ScPtSn in Pnma was studied in ML-r2SCAN, where its ω_p equals 3.83 eV.
Within ML-r2SCAN, Hf3TiN2As2 in P3m1 is found to have an ω_p of 3.32 eV.
NbMoSi2Sb2 in Imm2 was studied in ML-r2SCAN, where its ω_p equals 2.60 eV.
Within ML-r2SCAN, Sc2RuIrGa4 in Amm2 is found to have an ω_p of 4.21 eV.
Within ML-r2SCAN, Nb3Mo6AsN8 in Cmcm is found to have an ω_p of 2.85 eV.
Within ML-r2SCAN, CaAg9Au2 in I41/amd is found to have an ω_p of 5.27 eV.
Within ML-r2SCAN, PtAu2HgGe in I-4m2 is found to have an ω_p of 5.56 eV.
UAgSb2 in Pnma was studied in ML-r2SCAN, where its ω_p equals 2.33 eV.
Within ML-r2SCAN, Y2Hf3Si4 in P21/c is found to have an ω_p of 2.31 eV.
Within ML-r2SCAN, Rh6SnSb in P1 is found to have an ω_p of 2.65 eV.
Ti3Co2Zn3 in P-62m was studied in ML-r2SCAN, where its ω_p equals 3.10 eV.
Within ML-r2SCAN, MgNiGe2 in P4/mmm is found to have an ω_p of 7.13 eV.
Within ML-r2SCAN, DyAu3Al7 in R-3c is found to have an ω_p of 3.52 eV.
Zr3Ni2Ga4 in C2/m was studied in ML-r2SCAN, where its ω_p equals 2.91 eV.
RbLaYPt6 in P-3m1 was studied in ML-r2SCAN, where its ω_p equals 2.97 eV.
FrSi7Bi28H14Cl8 in C2/m was studied in ML-r2SCAN+rVV10, where its ω_p equals 1.57 eV.
Within ML-r2SCAN, Mn6Fe6P7Ru2 in Pm is found to have an ω_p of 1.83 eV.
Within ML-r2SCAN, ordered Al0.6Ga0.4ReOs in P2/c is found to have an ω_p of 2.96 eV.
Mg3Ag2Rh35 in Fm-3m was studied in ML-r2SCAN, where its ω_p equals 5.60 eV.
Within ML-r2SCAN, La3Au2Ga9 in Immm is found to have an ω_p of 3.37 eV.
Pu5PTe4 in I4/mmm was studied in ML-r2SCAN+rVV10, where its ω_p equals 1.13 eV.
Within ML-r2SCAN, LaAl2Cu5Rh10 in I-4 is found to have an ω_p of 2.55 eV.
Within ML-r2SCAN, Ti2Fe2Ir2ZnAl in P-4m2 is found to have an ω_p of 2.78 eV.
Within ML-r2SCAN, Zn5Ga2Ag3Sn in Pbca is found to have an ω_p of 5.98 eV.
LaRh2SbP in P4/nmm was studied in ML-r2SCAN, where its ω_p equals 3.36 eV.
InZrN in P-4m2 was studied in ML-r2SCAN, where its r2SCAN plasma frequency equals 4.93 eV.
Ti3Te3Se2 in P-6m2 was studied in ML-r2SCAN, where its ω_p equals 1.82 eV.
Within ML-r2SCAN, LaYPd2As2O2 in P4mm is found to have an ω_p of 3.69 eV.
Sn3Te2 in R-3m was studied in ML-r2SCAN+rVV10, where its ω_p equals 3.80 eV.
Within ML-r2SCAN+rVV10, Ti12In7AsO24 in P-6c2 is found to have an ω_p of 2.04 eV.
Within ML-r2SCAN, ordered Ba0.5Sr0.5GaIr2Au in P4/mmm is found to have an ω_p of 3.18 eV.
Within ML-r2SCAN, Sr12Zr7Zn6Co4 in C2/m is found to have an ω_p of 1.54 eV.